These calculated values have been blurred a little, so none is exact

When a pair made of substitutional Mg on the Ga site and a Ga vacancy in gallium phosphide GaP is calculated with approximate HSE06 (remark: Mg_Ga–v_Ga can rearrange into a lower defect), the transition level (-3/-4) above E_v is 1.82 eV. When a pair made of substitutional B on the Al site and substitutional O on the N site in aluminum nitride AlN is calculated with approximate HSE06, the donor level (+1/0) above E_v is 5.15 eV. When a pair made of substitutional Ga on the Zr site and substitutional Hf on the Zr site in m-O2Zr is calculated with approximate HSE06, the acceptor level (0/-1) above E_v is 0.37 eV. We ran approximate HSE06 on B on N's site next to C on N's site in h-BN (P63/mmc) and found that its donor level (+1/0) above E_v is 2.1 eV. We ran approximate HSE06 on Hf on In's site next to a vacancy of In in bixbyite In2O3 (Ia-3) (remark: Hf_In–v_In(+2) can rearrange into a lower defect; the host may rearrange around Hf_In–v_In(+2); the host may rearrange around Hf_In–v_In(+1)) and found that its double donor level (+2/+1) above E_v is 0.74 eV. When a pair made of substitutional Si on the Hf site and substitutional Ta on the Hf site in monoclinic HfO2 (P21/c, monoclinic) is calculated with approximate HSE06, the double donor level (+2/+1) above E_v is 0.56 eV. We ran approximate HSE06 on substitutional Zn on the Sn site in tetragonal rutile O2Sn and found that its donor level (+1/0) above E_v is 0.91 eV. When a pair made of substitutional Sc on the Hf site and an O vacancy in hafnium zirconium oxide HfZrO4 (Pc, monoclinic) (atomically ordered alloy) is calculated with approximate HSE06, the donor level (+1/0) above E_v is 4.23 eV. We ran approximate HSE06 on a pair made of substitutional P on the Se site and substitutional Ta on the W site in 2H-Se2W and found that its double acceptor level (-1/-2) above E_v is 0.98 eV. We ran approximate HSE06 on a pair made of substitutional Mg on the Zn site and a Zn antisite on the Ga site in indium gallium zinc oxide InGaZnO4 (P2/m, monoclinic) (atomically ordered alloy) and found that its acceptor level (0/-1) above E_v is 0.25 eV. When a pair made of an As antisite on the Ga site and a Ga vacancy in gallium arsenide GaAs is calculated with approximate HSE06 (remark: As_Ga–v_Ga can rearrange into a lower defect), the double acceptor level (-1/-2) above E_v is 1.81 eV. We ran approximate HSE06 on a pair made of substitutional Be on the Ga site and substitutional Li on the Ga site in monoclinic Ga2O3 (remark: the host may rearrange around Be_Ga–Li_Ga(+1)) and found that its donor level (+1/0) above E_v is 1.02 eV. When a pair made of substitutional O on the S site and a W vacancy in 2H-S2W is calculated with approximate HSE06, the acceptor level (0/-1) above E_v is 0.54 eV. We ran approximate HSE06 on a pair made of substitutional F on the S site and substitutional O on the S site in molybdenite (MoS2) (P63/mmc, hexagonal) and found that its acceptor level (0/-1) above E_v is 1.25 eV. We ran approximate HSE06 on a pair made of a Zr vacancy and an interstitial H atom in zircon-type O4SiZr and found that its transition level (-1/-3) above E_v is 1.25 eV. When a pair made of substitutional As on the Si site and a Ge vacancy in zinc-blende GeSi (F-43m, cubic) (atomically ordered alloy) is calculated with approximate HSE06 (remark: As_Si–v_Ge(0) can rearrange into a lower defect; As_Si–v_Ge(-1) can rearrange into a lower defect), the acceptor level (0/-1) above E_v is 0.24 eV. When a pair made of substitutional La on the Al site and an O vacancy in corundum (Al2O3) is calculated with approximate HSE06, the double acceptor level (-1/-2) above E_v is 8.39 eV. We ran approximate HSE06 on Ca on Ga's site next to Mn on Ga's site in wurtzite GaN (P63mc) and found that its double acceptor level (-1/-2) above E_v is 2.57 eV. We ran approximate HSE06 on a pair made of substitutional C on the O site and substitutional Hf on the Si site in α-quartz O2Si (P3221, trigonal) (remark: C_O–Hf_Si(+1) may not be converged; the host may rearrange around C_O–Hf_Si(+1)) and found that its donor level (+1/0) above E_v is 2.92 eV. We ran approximate HSE06 on Zr on Y's site next to interstitial H in cubic Y2O3 (Ia-3) and found that its acceptor level (0/-1) above E_v is 5.27 eV. When a pair made of substitutional Ga on the Si site and substitutional Ti on the Si site in 4H-CSi is calculated with approximate HSE06, the acceptor level (0/-1) above E_v is 0.12 eV. We ran approximate HSE06 on a P-vacancy complex in Ge and found that its double acceptor level (-1/-2) above E_v is 0.7 eV.